Properties predicted by machine learning for real and hypothetical materials.

| Compound | Space group | Case | Method | Valence band maximum below the vacuum level [eV] |
|---|---|---|---|---|
| monoclinic Co4Ba2F17 | C2/m | (10-1) surface plane, from the bulk band edges | ML-HSE | 9.84 |